compound  theory  valence band offset E_v(RbMnF3) − E_v(BaNiF6) [eV]
film of cubic rubidium manganese fluoride (100) on rhombohedral barium hexafluoronickelate(IV) (10-10)  ML-r²SCAN+rVV10 with HSE06 band edges  2.20